| crystal | theory | remark | threshold shift [V] |
|---|---|---|---|
| amorphous SiO₂/HfO₂ with a mixed-oxide dipole layer (50% Be, 50% V, 3.6×10¹⁴ cations/cm²) | ML-DFT-r2SCAN | a learned potential made the glass; this method failed a lab check; the HfO2 is largely crystalline | -0.007 |
| SiO₂/HfO₂ (amorphous, oxide dipole layer with B/Ti = 50/50) | ML-DFT-r2SCAN | a learned potential made the glass; this method failed a lab check; the HfO2 is largely crystalline | -0.112 |
| SiO₂/HfO₂ (amorphous, oxide dipole layer with B/Cs = 75/25) | ML-DFT-r2SCAN | a learned potential made the glass; this method failed a lab check; the HfO2 is largely crystalline | -0.968 |
| SiO₂/HfO₂ (amorphous, oxide dipole layer with Ge/Tl = 75/25) | ML-DFT-r2SCAN | a learned potential made the glass; this method failed a lab check; the HfO2 is largely crystalline | -0.508 |
| amorphous SiO₂/HfO₂ with a mixed-oxide dipole layer (50% La, 50% Nb, 10.9×10¹⁴ cations/cm²) | ML-DFT-r2SCAN | a learned potential made the glass; this method failed a lab check; the HfO2 is largely crystalline | -0.374 |
| amorphous SiO₂/HfO₂ with a dipole layer of Ge oxide | ML-DFT-r2SCAN | a learned potential made the glass; this method failed a lab check; the HfO2 is largely crystalline | -0.060 |
| amorphous SiO₂/HfO₂ with a mixed-oxide dipole layer (50% Ra, 50% V, 10.9×10¹⁴ cations/cm²) | ML-DFT-r2SCAN | a learned potential made the glass; this method failed a lab check; the HfO2 is largely crystalline | -0.764 |
| amorphous SiO2/HfO2 with an oxide layer of 50% Mg and 50% Sr, at 10.9×10¹⁴ cations/cm² | ML-DFT-r2SCAN | a learned potential made the glass; this method failed a lab check; the HfO2 is largely crystalline | -0.820 |
| amorphous SiO₂/HfO₂ with a dipole layer of Ag oxide | ML-DFT-r2SCAN | a learned potential made the glass; this method failed a lab check; the HfO2 is largely crystalline | -0.945 |
| SiO₂/HfO₂ (amorphous, oxide dipole layer with La/Gd = 75/25) | ML-DFT-r2SCAN | a learned potential made the glass; this method failed a lab check; the HfO2 is largely crystalline | -0.608 |
| SiO₂/HfO₂ (amorphous, oxide dipole layer with Bi/Ti = 50/50) | ML-DFT-r2SCAN | a learned potential made the glass; this method failed a lab check; the HfO2 is largely crystalline | -0.402 |
| SiO₂/HfO₂ (amorphous, oxide dipole layer with Mo/Dy = 50/50) | ML-DFT-r2SCAN | a learned potential made the glass; this method failed a lab check; the HfO2 is largely crystalline | -0.231 |